Estimated by a model fitted to DFT

| Crystal | Method | Remark | Work of separation [J/m²] |
|---|---|---|---|
| tetragonal Pd4Se(110) on top of orthorhombic LaGaO3(100) | estimated r2SCAN+rVV10 | this method failed a lab check: work of separation | 1.61 |
| hexagonal HfB2(0001) on top of bcc Mo(110) | estimated r2SCAN+rVV10 | - | 5.49 |
| monoclinic ZrTe3(001) on top of tetragonal PdHg(110) | estimated r2SCAN+rVV10 | - | 0.9 |
| tetragonal NbP(101) on top of cubic BaS(100) | estimated r2SCAN+rVV10 | this method failed a lab check: work of separation | 0.94 |
| tetragonal Zr5Te4(100) on top of monoclinic Pt5Se4(001) | estimated r2SCAN+rVV10 | - | 0.94 |
| Pnma Ru2Si(010) on Cmcm Pd3S(001) | estimated r2SCAN+rVV10 | - | 3.11 |
| zinc-blende ZnTe(110) on top of pyrochlore Ca2Nb2O7(110) | estimated r2SCAN+rVV10 | - | 0.34 |
| hexagonal WB2(0001) on top of tetragonal Ca4As2O(103) | estimated r2SCAN+rVV10 | this method failed a lab check: work of separation | 2.45 |
| rhombohedral NiS(11-20) on top of L10 NbIr(110) | estimated r2SCAN+rVV10 | - | 3.27 |
| tetragonal SnO(001) on top of cubic CuBr(100) | estimated r2SCAN+rVV10 | - | 0.63 |
| Pm-3m LiTl(111) on I4/mcm Zr2Si(101) | estimated r2SCAN+rVV10 | - | 2.05 |
| hexagonal Be(10-11) on top of WC-type MoP(10-10) | estimated r2SCAN+rVV10 | - | 2.31 |